# Predictions of a model fitted to DFT for real and hypothetical materials (not calculations)

[ML-r²SCAN] tetragonal Sr2Pd3ZnSi4 (P-4m2): shear modulus = 43.5 GPa
[ML-r2SCAN+rVV10] ReO3-type scandium fluoride: shear modulus = 46.0 GPa